ZrScAl₆V₃ in I4/mmm, tetragonal by ML-r2SCAN → interband contribution to ε2 at 5 eV 11.2
Cd₃In₅SiAsPt in P1, triclinic by ML-r2SCAN → interband contribution to ε2 at 5 eV 4.63
La₁₂Pt₆Bi in P6̄m2, hexagonal by ML-r2SCAN → interband contribution to ε2 at 5 eV 8.33
Sc2Ru3Sn in Cmmm by ML-r2SCAN → interband contribution to ε2 at 5 eV 12.9
CaCrOsN2 in I-4m2 by ML-r2SCAN → interband contribution to ε2 at 5 eV 6.25
IrGa4S2 in C2/m by ML-r²SCAN+rVV10 → interband contribution to ε2 at 5 eV 10.9
Sc₆Al₂C in Fm3̄m, cubic by ML-r2SCAN → interband contribution to ε2 at 5 eV 7.53
La8P3SeS4 in R-3m by ML-r²SCAN+rVV10 → interband contribution to ε2 at 5 eV 6.06
LaPt₄Au in F4̄3m, cubic by ML-r2SCAN → interband contribution to ε2 at 5 eV 8.6
B2 HoCd by ML-r2SCAN → interband contribution to ε2 at 5 eV 5.03
Cr₂RhPt in I4̄m2, tetragonal by ML-r2SCAN → interband contribution to ε2 at 5 eV 7.37
Sr₂ScIn₈ in P4/mmm, tetragonal by ML-r2SCAN → interband contribution to ε2 at 5 eV 4.91
Li₈Mg₂SiGe₃ in R3̄m, rhombohedral by ML-r2SCAN → interband contribution to ε2 at 5 eV 6.48
Fe₂Be in I4/mmm, tetragonal by ML-r2SCAN → interband contribution to ε2 at 5 eV 6.19
Pd₃Au₄Zn₄ in Immm, orthorhombic by ML-r2SCAN → interband contribution to ε2 at 5 eV 5.50
Ir₂VSi in P1̄, triclinic by ML-r2SCAN → interband contribution to ε2 at 5 eV 11.6
CaNiIrAl5 in Imm2 by ML-r2SCAN → interband contribution to ε2 at 5 eV 6.95
CaYAl₂ in Amm2, orthorhombic by ML-r2SCAN → interband contribution to ε2 at 5 eV 7.14
SrLaAgCu in P4mm, tetragonal by ML-r2SCAN → interband contribution to ε2 at 5 eV 5.16
ScMoC in P3m1, trigonal by ML-r2SCAN → interband contribution to ε2 at 5 eV 9.8
SrCaCd₂Au₄ in P1̄, triclinic by ML-r2SCAN → interband contribution to ε2 at 5 eV 4.43
Zr₅Sc₂Ni₄Rh₃ in R3m, rhombohedral by ML-r2SCAN → interband contribution to ε2 at 5 eV 10.7
Ac₃Ge₃Br₂ in C2/m, monoclinic by ML-r²SCAN+rVV10 → interband contribution to ε2 at 5 eV 7.04
SrAu₈Sn₄ in I4/mmm, tetragonal by ML-r2SCAN → interband contribution to ε2 at 5 eV 4.96
Ca₂SeAl in P31c, trigonal by ML-r²SCAN+rVV10 → interband contribution to ε2 at 5 eV 4.97
Sc₄NiCuGa₂ in R3̄m, rhombohedral by ML-r2SCAN → interband contribution to ε2 at 5 eV 9.1
LaGaRuSi₂ in I4̄m2, tetragonal by ML-r2SCAN → interband contribution to ε2 at 5 eV 10.9
Pt₇Ga₄ in C2/m, monoclinic by ML-r2SCAN → interband contribution to ε2 at 5 eV 7.74
Bi₂Rh₃Ge₂ in R3̄m, rhombohedral by ML-r2SCAN → interband contribution to ε2 at 5 eV 9.8
MnGaRu4Pt2 in R3m by ML-r2SCAN → interband contribution to ε2 at 5 eV 7.50
La₂Y₃Sn₂ in C2/m, monoclinic by ML-r2SCAN → interband contribution to ε2 at 5 eV 6.83
AgZn₄ in Immm, orthorhombic by ML-r2SCAN → interband contribution to ε2 at 5 eV 2.12